Estimates, from a fitted model

# ML-estimated elastic stiffness constant C33 [GPa]
LuIr2B2C 390
Mn0.98Mg0.01Ca0.0099Cd0.0001CO3 (#167) 130
caesium magnesium fluoride 90
bismuth(II) oxide 120
SrSe3 59
Pr0.98La0.02 55
Ta3Ge0.98Te0.02 310
CeRhZn5 170
CsBa2Nb3S10 67
strontium orthogermanate 170
AsPS4 27
Ti3Ta 170
LiTlO2 140
NdSCl 100
Ba6ZnPd4F24 79
KLiSeO4 56
B2PS5 (#140) 22
LuGa2Ni2C 220
Pr2Ta 90
ScNi3 250
NTi6 260
VGe2 330
Sr(HO)2 36
Rb0.04Cs0.96NiI3 36